Ru<sub>2</sub>CuSn (P4/mmm) by ML-r2SCAN => visible light transmittance of a 10 nm film 28.2 %